1. amorphous Fe86Hf11N3: ML-r2SCAN (remark: a learned potential made the glass) density 8.80 g/cm³
2. NiSiF6 (R-3): ML-r2SCAN+U formation energy -3.05 eV/atom
3. amorphous Si54Al30Y16 oxynitride with 15% N: ML-r2SCAN+rVV10 (remark: a learned potential made the glass) Young's modulus 111 GPa
4. amorphous La53Cu30Ti17 oxide: ML-r2SCAN+rVV10 (remark: a learned potential made the glass) density 5.87 g/cm³
5. barium oxide (Fm-3m, cubic), neutral vacant O site (Va_O), O-rich growth conditions: ML-r2SCAN formation energy 5.93 eV
6. indium(I) bromide (Cmcm, orthorhombic), H interstitial defect (H_i): an ML model of the study of a defect (r2SCAN, against HSE06's band edges, with one trapped carrier's self-interaction removed) (remark: further charges may be stable) defect's formation energy in mid-gap, under the growth that favours it 1.62 eV
7. amorphous In73Ge18As9 oxide: ML-r2SCAN (remark: a learned potential made the glass) static dielectric constant 14.3
8. TlSiSe2 (I-42d), Si and Tl on each other's sites, charge: 0: ML-r2SCAN energy to exchange two nearby atoms 2.25 eV
9. NaSbO3/SrGeO3 heterojunction grown on AgNbO3(001): an ML model of a dielectric-dependent hybrid + spin-orbit coupling (remark: this method failed a lab check) electron barrier from the first layer into the second -0.24 eV
10. ScSi3/amorphous ZrO2 stack: ML-r2SCAN (remark: a learned potential made the glass; this method failed a lab check) effective work function 3.77 eV
11. SnMn2Ta5(001) (Fmmm, orthorhombic): ML-r2SCAN surface energy 2.00 J/m2
12. Bi0.62Zr0.28Hf0.1Ox glass: ML-r2SCAN+rVV10 (remark: a learned potential made the glass) Young's modulus 66 GPa